Properties predicted by machine learning for real and hypothetical materials (not simulated directly).

ML-DFT-HSE06 predicts that the (010) surface of Zn5As2S10 [C222] (from the bulk band edges) has an ionization energy of 6.61 eV. ML-DFT-r2SCAN gives a (022̄1)-oriented surface of AgAlO₂ (silver aluminium oxide) [R3̄m] (from the bulk band edges) an ionization energy of 4.99 eV. ML-DFT-HSE06 gives the (111) F₆GeW surface [Fm3̄m] (from the bulk band edges) an ionization energy of 6.49 eV. ML-r²SCAN+rVV10 gives the (001) BePS₃ surface [C2/m] (from the bulk band edges) an ionization energy of 6.46 eV. ML-DFT-HSE06 predicts that the (101̄1) F₁₂KSc₃Tl₂ surface [R3̄m] (from the bulk band edges) has an ionization energy of 8.02 eV. ML-DFT-HSE06 gives the (100) In₂PbS₄ surface [Pnma] (from the bulk band edges) an ionization energy of 6.51 eV. ML-DFT-HSE06 gives a (111)-oriented surface of CaB₂O₄ (calcium metaborate) [I422] (from the bulk band edges) an ionization energy of 7.98 eV. ML-DFT-HSE06 gives the (201̄) Bi₂Se₅Si surface [P1̄] (from the bulk band edges) an ionization energy of 5.81 eV. ML-DFT-HSE06 gives the (201̄) Br₃I₃Na₁₄O₄ surface [C2/m] (from the bulk band edges) an ionization energy of 5.16 eV. ML-DFT-HSE06 predicts that a (001)-oriented surface of CoB₂O₄ (cobalt metaborate) [P1̄] (from the bulk band edges) has an ionization energy of 7.88 eV. ML-DFT-HSE06 predicts that the (101) BaCu₂S₃Sr surface [I4mm] (from the bulk band edges) has an ionization energy of 4.72 eV. ML-DFT-HSE06 predicts that the (010) surface of In4Te2Se3S [Cmc21] (from the bulk band edges) has an ionization energy of 6.28 eV.